{"compound": "glassy As10Sb7Te83 (at.%)", "method": "ML-r2SCAN+rVV10", "remark": "a learned potential made the glass", "energy of formation [eV atom⁻¹]": 0.11}
{"compound": "TaGeSi", "space_group": "C2/c", "system": "single Ge ↔ Si site swap, charge: 0", "method": "ML-r2SCAN", "formation energy of a pair of neighbouring anti-site defects [eV]": 0.04}
{"compound": "Ba0.5Pb0.5ZrO3/SrZrO3 on PbZr0.5Sn0.5O3(001)", "method": "an ML model of a dielectric-dependent hybrid + SOC", "remark": "this method failed a lab check", "ΔEv (Ba0.5Pb0.5ZrO3 relative to SrZrO3) [eV]": 0.94}
{"compound": "CsCdAs3O9", "space_group": "Pnma", "system": "cadmium antisite on the cesium site (Cd_{Cs})", "method": "ML-r2SCAN with HSE06 band edges", "remark": "further charges may be stable", "(+/0) thermodynamic transition level above the valence band edge [eV]": 3.20}
{"compound": "Sn4Zn", "space_group": "P213", "method": "ML-r2SCAN, quasi-harmonic to first order", "mean linear thermal expansion coefficient at 300 K from r2SCAN [ppm/K]": 15.7}
{"compound": "Ni2Nb4O15", "space_group": "C2/c", "method": "ML-r2SCAN", "rigidity modulus [GPa]": 51}
{"compound": "Mg4Mn3Cr20GaTe32", "space_group": "Pmmm", "method": "ML-r2SCAN", "rigidity modulus [GPa]": 24.6}
{"compound": "ordered AuGaTe0.5S1.5", "space_group": "Pban", "method": "ML-r2SCAN", "formation enthalpy [eV atom⁻¹]": -0.44}
{"compound": "MgPtTeO6", "space_group": "P-3c1", "method": "ML-r2SCAN", "ε∞ (r2SCAN)": 4.60}
{"compound": "interface of K0.5Ag0.5NbO3 with KTaO3, (001) orientation, at the in-plane lattice constant of CaHf0.5Sn0.5O3", "method": "an ML model of a dielectric-dependent hybrid + SOC", "remark": "this method failed a lab check", "ΔEv (K0.5Ag0.5NbO3 relative to KTaO3) [eV]": 0.49}
{"compound": "Ga(010) contact to 1L-ZrSe3", "method": "ML-r2SCAN+rVV10", "Wad (unrelaxed) [J m⁻²]": 1.26}
{"compound": "RbSeCdF6", "space_group": "F-43m", "method": "ML-HSE06", "predicted energy band gap [eV]": 1.67}
{"compound": "BiIF2", "space_group": "P3m1", "system": "(11-20) face, from the bulk band edges", "method": "ML-r2SCAN", "VBM depth below vacuum [eV]": 6.04}
{"compound": "LiGa6Si", "space_group": "Cmce", "system": "(001) surface, from the bulk band edges", "method": "ML-HSE06", "VBM depth below vacuum [eV]": 4.58}
{"compound": "ordered Na0.25Rb2.75P", "space_group": "P1", "method": "ML-r2SCAN+rVV10, quasi-harmonic to first order", "mean linear thermal expansion coefficient at 300 K from r2SCAN [ppm/K]": 31.4}
{"compound": "Cs2BaCr2O8", "space_group": "R-3m", "method": "ML-r2SCAN+U", "predicted energy band gap [eV]": 3.39}
{"compound": "glassy (MgO)0.55(Al2O3)0.17(TiO2)0.281", "method": "an ML model of a learned potential", "density [g/cm³]": 3.36}
{"compound": "amorphous Al2Hf2O7 in contact with Ga2AsSb", "method": "ML-r2SCAN with hybrid band edges", "remark": "a learned potential made the glass; this method failed a lab check", "ΔEc (Al2Hf2O7 relative to Ga2AsSb) [eV]": 2.73}
{"compound": "P2Se2S", "space_group": "P-1", "system": "(001) face", "method": "ML-r2SCAN+rVV10", "VBM depth below vacuum [eV]": 5.69}
{"compound": "HfGa2BiPt4Pb3", "space_group": "P4/mbm", "method": "ML-r2SCAN+rVV10", "rigidity modulus [GPa]": 28.0}
{"compound": "amorphous ZrO2/Bi3Cu interface", "method": "ML-r2SCAN", "remark": "a learned potential made the glass", "W_sep (unrelaxed) [J m⁻²]": 0.17}
{"compound": "SrTmB3O7", "space_group": "Cmme", "system": "(110) face, from the bulk band edges", "method": "ML-r2SCAN", "remark": "4f levels left out", "VBM depth below vacuum [eV]": 7.20}
{"compound": "ordered Hf0.25Zr0.75C", "space_group": "Cmmm", "system": "(201) face", "method": "ML-BEEF-vdW, on RPBE's structures", "energy of adsorption Ead of oxygen at the BEEF-vdW level [eV]": -0.13}
{"compound": "PdRe2O8", "space_group": "P-4", "system": "(001) surface", "method": "ML-r2SCAN", "surface energy [J m⁻²]": 0.15}
{"compound": "ThOs4As10P2", "space_group": "C2/m", "system": "(31-2) face", "method": "ML-r2SCAN", "surface energy [J m⁻²]": 1.36}
{"compound": "PuO2(CrO4)", "space_group": "C2/c", "method": "ML-HSE06", "predicted energy band gap [eV]": 2.88}
{"compound": "C4H2Cl2N2S", "space_group": "P21/c", "method": "ML-r2SCAN+rVV10", "me* [m0]": 4.9}
{"compound": "TiCoZnAl", "space_group": "F-43m", "system": "(331) face", "method": "ML-r2SCAN", "surface energy [J m⁻²]": 2.05}
{"compound": "WS2", "space_group": "P6_3/mmc", "system": "hydrogen in an interstitial position (H_{i}), under the most favorable growth conditions for the defect", "method": "ML-r2SCAN+rVV10 with HSE06 band edges", "remark": "further charges may be stable", "formation energy (EF = Eg/2) [eV]": 2.25}
{"compound": "film of Al(111) on La2Zr2O7(110), fit 2", "method": "ML-r2SCAN+rVV10", "remark": "this method failed a lab check", "interface separation energy [J m⁻²]": 0.77}
{"compound": "ZnCu6Sc3", "space_group": "P2_1/m", "method": "ML-r2SCAN", "rigidity modulus [GPa]": 35.8}
{"compound": "Y8P3CSe4", "space_group": "Fmmm", "method": "ML-r2SCAN", "plasma frequency [eV]": 3.79}